# Output of a DFT surrogate for materials that may not exist (not calculations)

ML-r²SCAN+rVV10 run on tetragonal dihafnium silicide (211)/hexagonal ruthenium (0001) stack, fit 2 (remark: this method failed a lab check) finished: work of separation = 4.92 J m-2
ML-r²SCAN+rVV10 with HSE06 band edges run on cubic TiRu (100) contact to monoclinic magnesium metagermanate (110) (remark: this method failed a lab check) finished: electron barrier height = 0.38 eV
ML-HSE06 run on Zn3Ni2Al3S8 (P-4, #81) finished: predicted bandgap = 1.62 eV
ML-r²SCAN with HSE06 band edges run on AgSnO(AsO4) (C2/c, #15), Mo_As center (remark: further charges may be stable) finished: (+/0) thermodynamic transition level above the valence band edge = 2.14 eV
ML-DD-RSH-CAM run on Mg3Cd6Hg3Te4Se8 (P2_1/c, #14), Cd_Se center (remark: further charges may be stable) finished: (0/-) thermodynamic transition level above the valence band edge = 1.80 eV
ML-HSE06 + spin-orbit coupling run on In0.6875Ga0.3125As0.625P0.375/indium phosphide heterojunction (substrate: In0.375Al0.625As(001)) (remark: this method failed a lab check) finished: CBO (InP relative to In0.6875Ga0.3125As0.625P0.375) = 0.21 eV
ML-r2SCAN run on Li2Ag2ZnF6 (C2/m, #12) finished: CBM effective mass = 0.61 m0
ML-HSE06 + spin-orbit coupling run on Ga0.25Al0.75Sb/In0.5Ga0.5As0.4375Sb0.5625 heterojunction (substrate: InAs(110)) (remark: this method failed a lab check) finished: CBO (In0.5Ga0.5As0.4375Sb0.5625 relative to Al0.75Ga0.25Sb) = -0.89 eV